However they are worded, all statements below give machine-learned estimates of the named method's results, not calculations or measurements. Some random noise has been added.

The ML-HSE06 data give the pair binding energy (neutral charge states, negative if unbound) for a complex of the Sc interstitial and substitutional Sr on the Ti site at nearest-neighbour separation in TiO2 (P42/mnm) as 4.5 eV.
At the ML-HSE06 level, the binding energy (drop in energy from two distant neutral defects to one neutral pair) for a defect pair in diamond with P occupying one C site next to a substitutional P atom is about 0.95 eV.
The entry for a defect pair in SnO (P4/nmm) with a vacancy left by a missing O atom next to S on the O sublattice records the ML-HSE06 complex binding energy (sum of the two neutral formation energies minus that of the neutral pair) as 0.8 eV.
The ML-HSE06 number for the neutral complex binding energy of the Co interstitial in the first coordination shell of the Ti_i defect in fluorite CaF2 is 0.37 eV.
For the association energy (energy released on pairing, with all species neutral) for P at a site normally held by O immediately neighbouring Al at an interstitial site in SrTiO3 (I4/mcm), the ML-HSE06 value is 3.44 eV.
The ML-HSE06 pairwise binding energy for interstitial Ti and one vanadium atom in an interstitial position on neighbouring sites in rutile GeO2 (remark: all defects neutral) is 0.7 eV.
The ML-HSE06 data give the association energy (energy released on pairing, with all species neutral) for Te occupying one Se site in the first coordination shell of the O-on-Se substitution in ZnSe (F-43m) as 0.6 eV.
Evaluating the binding energy (drop in energy from two distant neutral defects to one neutral pair) for Mn on the Al sublattice directly beside the Co_i defect in Al2O3 (R-3c) with ML-HSE06 gives 2.46 eV.
ML-HSE06 pairing energy (isolated neutral defects minus neutral pair, positive if bound) for an extra vanadium atom on the monolayer and N at a site normally held by S on neighbouring sites in monolayer MoS2: about 2.4 eV.
With the ML-HSE06 functional, the binding energy (cost of moving the two defects far apart, all species neutral) for Sr on the Ga sublattice next to the Co interstitial in crystalline InGaZnO4, with Ga and Zn ordered in rows works out to 3.3 eV.
With the ML-HSE06 functional, the pair stabilization energy (energy saved by combining two neutral defects into a neutral complex) for a pair of adjacent defects in WSe2 (P63/mmc) comprising substitutional Au on the W site and Si occupying one W site works out to 1.3 eV.
Using ML-HSE06, we find that the binding energy (energy released when two neutral defects form a neutral pair) for a pair of adjacent defects in quartz-type GeO2 comprising substitutional Ag on the Ge site and C at an interstitial site is 3.92 eV.
The entry for a single Ta interstitial immediately neighbouring an extra Li atom between lattice sites in ZrSiO4 records the ML-HSE06 complex binding energy (sum of the two neutral formation energies minus that of the neutral pair) as -0.2 eV.
With the ML-HSE06 functional, the defect binding energy (pair and separate parts all uncharged, positive means bound) for the nearest-neighbour configuration of Cr at a site normally held by Al and interstitial Ti in wurtzite AlN works out to 2.36 eV.
The ML-HSE06 data give the defect-defect binding energy for a single Ta adatom and a single B adatom on neighbouring sites in monolayer MoSe2 (remark: all defects neutral) as about 2.4 eV.
For the 1NN complex of In occupying one Ge site with the Ti interstitial in quartz-type GeO2, we find the ML-HSE06 binding energy (drop in energy from two distant neutral defects to one neutral pair) to be 5.4 eV.
